Calculated results with some random noise added

formula	symmetry	system	theory	binding energy (positive if they attract) (La_Hf(0) + v_O(+2) → La_Hf–v_O(+2)) [eV]
monoclinic hafnium oxide	P2_1/c	La_Hf–V_O center	approximate HSE06 hybrid DFT	0.87